Output of a DFT surrogate for known or invented materials (not first-principles results):

With ML-r²SCAN+rVV10 with HSE06 band edges, we obtain for cubic FeCo(110) on top of cubic SiGe(110) (remark: this method failed a lab check) an electron barrier height of 0.65 eV.
With ML-HSE06 with spin–orbit coupling, we obtain for the junction between In₀.₅Al₀.₁₈₇₅Ga₀.₃₁₂₅As and InₓGa₁₋ₓAs (x = 0.9375) grown on GaSb(001) (remark: this method failed a lab check) a conduction-band edge of In₀.₉₃₇₅Ga₀.₀₆₂₅As above that of In₀.₅Al₀.₁₈₇₅Ga₀.₃₁₂₅As of -0.27 eV.
With ML-r2SCAN, we obtain for the (001) Sr₂N₂Br surface (space group No. 15) an E_vac − E_VBM of 2.87 eV.
Calculations on the (0001) Tl₃CaTe₃ surface (space group No. 148) with ML-r²SCAN+rVV10 yield a γ_surf of 0.24 J/m2.
With ML-r2SCAN, we obtain for Pt₈AsTe₇ (space group No. 160) a plasma frequency of 3.76 eV.
Calculations on K₂Li₃In₅Ag₅F₂₅ (space group No. 2) with ML-r²SCAN+rVV10 yield a ΔEf of -2.50 eV/atom.
Calculations on β-FeSi₂(110) deposited on tetragonal Cu₂ZnGeSe₄(101) with ML-r²SCAN+rVV10 with HSE06 band edges yield a valence-band edge of FeSi₂ above that of Cu₂ZnGeSe₄ of 0.13 eV.
With ML-r2SCAN, we obtain for Au₃Sb (space group No. 59) a plasma frequency of 5.80 eV.
With ML-r²SCAN with HSE06 band edges, we obtain for a film of YTe on β-Ga₂O₃(100) (remark: this method failed a lab check) an electron barrier height of 0.10 eV.
Calculations on hexagonal Pm(0001) on top of cubic ScF₃(110), coincidence cell 2 with ML-r²SCAN+rVV10 with HSE06 band edges (remark: this method failed a lab check; 4f levels left out) yield an electron barrier height of 1.33 eV.
With ML-RPBE, we obtain for the (112̄0) CSi surface (space group No. 156) an energy of oxygen adsorption with the revised Perdew–Burke–Ernzerhof (RPBE) functional of 0.12 eV.
With ML-r²SCAN+rVV10, we obtain for 1L-MoTe₂ supported on PdBi₂ an unrelaxed separation energy per unit area of 0.35 J/m2.
Calculations on Sr3Sc2P4 (space group Pnma) with ML-r²SCAN+rVV10 yield an electron effective mass of 1.65 m_0.
Calculations on Cd₂Be(CO₃)₃ (space group No. 159) with ML-r2SCAN (remark: without LO-TO splitting) yield an ω_max(Γ) of 1537 cm^-1.
With an ML model of a dielectric-dependent hybrid with spin–orbit coupling, we obtain for the junction between BaTiO₃ and LaScO₃ grown on PrScO₃(001) (remark: this method failed a lab check) a conduction-band edge of LaScO₃ above that of BaTiO₃ of 2.74 eV.
Calculations on Si0.46875Ge0.53125/Si0.375Ge0.625 on Si0.95Ge0.05(001) with ML-HSE06 with spin–orbit coupling (remark: this method failed a lab check) yield a valence-band edge of Si₀.₄₆₈₇₅Ge₀.₅₃₁₂₅ above that of Si₀.₃₇₅Ge₀.₆₂₅ of -0.10 eV.